# Properties predicted by machine learning for possibly hypothetical materials

Cu impurity in Rh at T = 900 K; ML-r²SCAN; GB segregation free energy: -0.2 eV
Ba in Cu at 750 K; ML-r²SCAN; GB segregation free energy: -2.3 eV
Mn impurity in Ni at T = 550 K; ML-r²SCAN; GB segregation free energy: -0.2 eV
Co impurity in Mo at T = 850 K; ML-r²SCAN; GB segregation free energy: -1.0 eV
Na in Ir at 850 K; ML-r²SCAN; GB segregation free energy: -0.9 eV
Tl impurity in Pt at T = 400 K; ML-r²SCAN; GB segregation free energy: -0.5 eV
Nb impurity in HCP Co at T = 600 K; ML-r²SCAN; GB segregation free energy: -0.5 eV
Au impurity in Cu at T = 700 K; ML-r²SCAN; GB segregation free energy: -0.3 eV
Ba impurity in Rh at T = 400 K; ML-r²SCAN; GB segregation free energy: -2.2 eV
Be impurity in Mo at T = 600 K; ML-r²SCAN; GB segregation free energy: -1.4 eV
F impurity in Ni at T = 400 K; ML-r²SCAN; GB segregation free energy: -1.5 eV
Hf impurity in Ag at T = 600 K; ML-r²SCAN; GB segregation free energy: -0.1 eV
Zr impurity in Co at T = 600 K; ML-r²SCAN; GB segregation free energy: -1.0 eV
Hg in Cu at 450 K; ML-r²SCAN; GB segregation free energy: -0.5 eV
Re impurity in Ni at T = 550 K; ML-r²SCAN; GB segregation free energy: -0.2 eV
N impurity in Rh at T = 850 K; ML-r²SCAN; GB segregation free energy: -0.8 eV